# A fitted model's guesses for materials that may not exist (not first-principles results)

Crystal, Symmetry, Case, Functional, Remark, Result
V2TbK2NaO8, P-3m1, "(01-11)-oriented surface, from the bulk band edges", ML-r²SCAN, 4f levels left out, IP 5.81 eV
Ga3AlN4, Cm, -, ML-r²SCAN, -, αV/3 at room temperature 3.6 ppm/°C